Estimates for ideal, clean interfaces

[ML-predicted r2SCAN+rVV10] P63/mmc Pt2B(0001) on P4/mbm Nb3B2(110): work of separation per unit area = 4.69 J m-2
[ML-predicted r2SCAN+rVV10] bcc W (110) with a TaO2 (101) overlayer: work of separation per unit area = 3.67 J m-2
[ML-predicted r2SCAN+rVV10] P63/mmc Nb2GaC(0001) on P63/mmc Sr(0001): work of separation per unit area = 2.06 J m-2
[ML-predicted r2SCAN+rVV10] SmRh (100) with a ZrC (100) overlayer: work of separation per unit area = 3.95 J m-2